compound	space group	theory	predicted least direct gap [eV]
monoclinic Cs2ReF6	No. 6	ML-hybrid DFT (HSE06)	4.1